Predictions of a model fitted to DFT for known or invented materials

crystal & space group & theory & index of refraction \\
\hline
Hf3Zn5Pd2O15 & R-3 & ML-DFT-r2SCAN & 2.43 \\
Sr2MgSi2O7 & P-421m & ML-DFT-HSE06 & 1.621 \\
Hf$_2$SnO$_6$ & C2/m, monoclinic & ML-DFT-HSE06 & 2.00 \\
Lu$_2$Cu$_2$O$_5$ & C2/m, monoclinic & ML-r2SCAN and HSE06 & 2.14 \\
Na$_2$Co$_3$(P$_2$O$_7$)$_2$ & P2$_1$2$_1$2, orthorhombic & ML-r2SCAN+U and HSE06 & 1.649 \\
LiScO2 & P63/mmc & ML-DFT-HSE06 & 1.89 \\
SnGeF$_6$ & C2/c, monoclinic & ML-DFT-r2SCAN & 1.637 \\
Co$_3$P$_2$S$_8$ & P$\bar{3}$m1, trigonal & ML-r2SCAN and r2SCAN+rVV10 & 2.74 \\
magnesium cobalt sulfide & Fd$\bar{3}$m, cubic & ML-DFT-r2SCAN & 3.14 \\
Sr$_4$CoSbO$_8$ & Cmmm, orthorhombic & ML-DFT-HSE06 & 1.98 \\
Sr$_3$Li$_3$La$_2$LuSe$_9$ & Cm, monoclinic & ML-r2SCAN and r2SCAN+rVV10 & 2.36 \\
KAl$_2$SbO$_6$ & P2/m, monoclinic & ML-DFT-HSE06 & 1.661 \\
Ca$_3$SiO & Imma, orthorhombic & ML-DFT-r2SCAN & 3.71 \\
BaMg5S6 & C2/m & ML-DFT-HSE06 & 2.20 \\
PbGe$_3$O$_8$ & P$\bar{3}$m1, trigonal & ML-r2SCAN and HSE06 & 2.04 \\
C17H13Cl2NO4 & P-1 & ML-r2SCANh, of the electrons alone, at long wavelengths & 1.70 \\
CdCuS$_2$ & P$\bar{1}$, triclinic & ML-DFT-r2SCAN & 3.18 \\
RaSrTa2O7 & C2/c & ML-DFT-HSE06 & 2.00 \\
Cu$_{11}$Np$_6$O$_{26}$ & P$\bar{1}$, triclinic & ML-DFT-HSE06 & 2.20 \\
HfTiO4 & Cmmm & ML-DFT-HSE06 & 2.24 \\
cubic hafnium pyrovanadate & Pa$\bar{3}$, cubic & ML-DFT-HSE06 & 1.86 \\
AgZn$_2$AlTe$_4$ & I2$_1$2$_1$2$_1$, orthorhombic & ML-r2SCAN, of the electrons alone, at long wavelengths & 2.81 \\
NiGa2GeN4 & I-42m & ML-r2SCAN, of the electrons alone, at long wavelengths & 2.84 \\
Ba2TeS & I-42d & ML-r2SCAN and r2SCAN+rVV10 & 2.22 \\